Output of a DFT surrogate for real and hypothetical materials (not calculations):

Calculations on the (103) surface of GeV2Au2 in I4/mmm with ML-DFT-PBEsol yield a work function of 4.52 eV.

Calculations on rhombohedral In₄Zn₃ in R3̄m with ML-DFT (r2SCAN) yield a shear modulus of 15.8 GPa.

With ML-DFT (r2SCAN), we obtain for a tetragonal Fe₃Y₂Si₅(112) slab in P4/mnc a work function of 3.83 eV.

Calculations on monolayer SnS2 on Re(0001) with ML-r2SCAN+rVV10 with HSE06 band edges (remark: this method failed a lab check) yield an electron barrier of 0.83 eV.

Calculations on an orthorhombic RaRbAsO₄(100) slab in Pnma (from the bulk band edges) with ML-DFT (r2SCAN) yield an ionization potential of 5.03 eV.

Calculations on tetragonal Zn₂Pt₉Zr in P4/mmm with ML-DFT (r2SCAN) (remark: without LO-TO splitting) yield a highest zone-center phonon of 222 cm-1.

With ML-r2SCAN+rVV10 with HSE06 band edges, we obtain for ML WSSe (S side down)/VN(100) (remark: this method failed a lab check) an electron barrier of 0.24 eV.

With ML-DFT (r2SCAN), we obtain for Mg and N on each other's sites in Mg35Zr4Ta7N33 in I4mm (charge: 0) an energy to exchange two nearby atoms of 5.25 eV.

Calculations on a film of cubic CaSe(100) on cubic NbN(100) with ML-r2SCAN+rVV10 (remark: this method failed a lab check) yield a work of separation of 0.75 J/m².

Calculations on orthorhombic beryllium sulfide in Cmce with ML-HSEsol yield a static dielectric constant of 6.9.

Calculations on Hf₂₈.₉Zr₆.₅La₂.₇O₃₆.₆N₂₅.₄ glass with ML-r2SCAN+rVV10 (remark: a learned potential made the glass) yield a density of 8.94 g/cm³.

Calculations on Ca₁₉.₃Si₁₂.₈P₆.₆O₆₁.₃ glass with ML-r2SCAN with HSE06's shift (remark: a learned potential made the glass; this method failed a lab check) yield an estimated Tauc gap of 6.53 eV.

With ML-DFT (r2SCAN), we obtain for a neutral Mn vacancy in ScMn2Sn2 in I4/mmm (Mn-rich) a formation energy of 0.53 eV.

Calculations on iron-hafnium-silicon glass (79 at.% Fe, 9 at.% Hf and 12 at.% Si) with ML-DFT (r2SCAN) (remark: a learned potential made the glass) yield a density of 8.28 g/cm³.

Calculations on a film of rhombohedral Sb(0001) on chalcopyrite-type CuPN₂(100) with ML-r2SCAN+rVV10 (remark: this method failed a lab check) yield a work of separation of 1.04 J/m².

With ML-DFT (r2SCAN), we obtain for orthorhombic GaNiSc₂Ge in Pmc2₁ a bulk modulus of 108 GPa.